Machine-learning estimates for known or invented materials (not calculations)

When Rb₂Pt₃US₆ (space group R3, no. 146) is calculated with ML-r2SCAN+rVV10 shifted to the HSE06 gap, the threshold energy for direct absorption of 1 per micrometer is 2.16 eV. When Rb₆BiSb (space group R3̄m, no. 166) is calculated with ML-r2SCAN shifted to the HSE06 gap + SOC, the threshold energy for direct absorption of 1 per micrometer is 0.58 eV. We ran ML-r2SCAN shifted to the HSE06 gap + SOC on Tl₄ThTe₄ (space group C2/m, no. 12) and found that its threshold energy for direct absorption of 1 per micrometer is 1.59 eV. We ran ML-r2SCAN shifted to the HSE06 gap + SOC on La4V2O11 (space group Cm) and found that its threshold energy for direct absorption of 1 per micrometer is 4.38 eV. We ran ML-r2SCAN+U shifted to the HSE06 gap on Na₂InF₅ (space group C2/c, no. 15) and found that its threshold energy for direct absorption of 1 per micrometer is 7.32 eV. We ran ML-r2SCAN+rVV10 shifted to the HSE06 gap on BaAu₂PbTe₂Se₂ (space group C2, no. 5) and found that its threshold energy for direct absorption of 1 per micrometer is 1.39 eV. When LuVMn₂O₈ (space group P2/m, no. 10) is calculated with ML-r2SCAN+rVV10 shifted to the HSE06 gap, the threshold energy for direct absorption of 1 per micrometer is 2.54 eV. We ran ML-r2SCAN+rVV10 shifted to the HSE06 gap on CsSb4O6Cl (space group P6/mmm) and found that its threshold energy for direct absorption of 1 per micrometer is 4.12 eV. We ran ML-r2SCAN+rVV10 shifted to the HSE06 gap on YVS₄ (space group P1̄, no. 2) and found that its threshold energy for direct absorption of 1 per micrometer is 2.45 eV. When LaAl₇O₈F₈ (space group C2/c, no. 15) is calculated with ML-r2SCAN shifted to the HSE06 gap, the threshold energy for direct absorption of 1 per micrometer is 7.61 eV. When MgAl2Te4 (space group P-42m) is calculated with ML-r2SCAN+rVV10 shifted to the HSE06 gap, the threshold energy for direct absorption of 1 per micrometer is 2.57 eV. When C₁₄H₉YN₂O₁₀ (space group P1̄, no. 2) is calculated with ML-r2SCAN+rVV10 shifted to the HSE06 gap, the threshold energy for direct absorption of 1 per micrometer is 3.77 eV. When Rb₂(N₃)I (space group P4/mbm, no. 127) is calculated with ML-r2SCAN shifted to the HSE06 gap + SOC, the threshold energy for direct absorption of 1 per micrometer is 5.26 eV. When Ca₂MgGeO₅ (space group R3m, no. 160) is calculated with ML-r2SCAN shifted to the HSE06 gap, the threshold energy for direct absorption of 1 per micrometer is 4.26 eV. When Sr3(SeO3)2Cl2 (space group C2) is calculated with ML-r2SCAN shifted to the HSE06 gap, the threshold energy for direct absorption of 1 per micrometer is 5.86 eV. When Ra2YbPuO6 (space group Fm-3m) is calculated with ML-r2SCAN+U shifted to the HSE06 gap, the threshold energy for direct absorption of 1 per micrometer is 3.63 eV. When AlGa₃Se₁₆S₈ (space group I4mm, no. 107) is calculated with ML-r2SCAN shifted to the HSE06 gap + SOC, the threshold energy for direct absorption of 1 per micrometer is 2.03 eV. We ran ML-r2SCAN shifted to the HSE06 gap on Y₂MoO₅(O₂) (space group P2₁, no. 4) and found that its threshold energy for direct absorption of 1 per micrometer is 3.52 eV. We ran ML-r2SCAN+rVV10 shifted to the HSE06 gap on Mg2H11IN6O5 (space group P21/m) and found that its threshold energy for direct absorption of 1 per micrometer is 5.71 eV. We ran ML-r2SCAN+rVV10 shifted to the HSE06 gap on K₂ReBr₃Cl₂F (space group I4mm, no. 107) and found that its threshold energy for direct absorption of 1 per micrometer is 3.34 eV. We ran ML-r2SCAN+rVV10 shifted to the HSE06 gap on C₂₂H₁₄Ge₄O₄ (space group P1̄, no. 2) and found that its threshold energy for direct absorption of 1 per micrometer is 4.12 eV. We ran ML-r2SCAN shifted to the HSE06 gap on Sr3(BO3)2 (space group Pnnm) and found that its threshold energy for direct absorption of 1 per micrometer is 6.26 eV. We ran ML-r2SCAN shifted to the HSE06 gap on Y3Rh2C3N2O5 (space group P-3m1) and found that its threshold energy for direct absorption of 1 per micrometer is 1.41 eV. We ran ML-r2SCAN shifted to the HSE06 gap on MgCr3Ti2O8 (space group Cm) and found that its threshold energy for direct absorption of 1 per micrometer is 2.31 eV. When Cs2Zn2FeO4 (space group P-1) is calculated with ML-r2SCAN+U shifted to the HSE06 gap, the threshold energy for direct absorption of 1 per micrometer is 2.84 eV. We ran ML-r2SCAN shifted to the HSE06 gap on Mg₂SrF₆ (space group P2₁/c, no. 14) and found that its threshold energy for direct absorption of 1 per micrometer is 9.55 eV. When C₁₃H₉F₂N₅O₂Se (space group P1̄, no. 2) is calculated with ML-r2SCAN+rVV10 shifted to the HSE06 gap, the threshold energy for direct absorption of 1 per micrometer is 3.02 eV. When C₂₀H₂₆N₄MoO₈ (space group P1̄, no. 2) is calculated with ML-r2SCAN+rVV10 shifted to the HSE06 gap, the threshold energy for direct absorption of 1 per micrometer is 3.55 eV. When Ba₄Zr₄O₁₁ (space group P1, no. 1) is calculated with ML-r2SCAN shifted to the HSE06 gap, the threshold energy for direct absorption of 1 per micrometer is 1.29 eV. We ran ML-r2SCAN+rVV10 shifted to the HSE06 gap on Sr₃Pm₂Ga₆I₃₀ (space group P1̄, no. 2) and found that its threshold energy for direct absorption of 1 per micrometer is 3.23 eV. We ran ML-r2SCAN+rVV10 shifted to the HSE06 gap on KCaBrCl₂ (space group Cmcm, no. 63) and found that its threshold energy for direct absorption of 1 per micrometer is 6.37 eV. When SnC₅OSiH₄SCl (space group P1̄, no. 2) is calculated with ML-r2SCAN+rVV10 shifted to the HSE06 gap, the threshold energy for direct absorption of 1 per micrometer is 3.41 eV.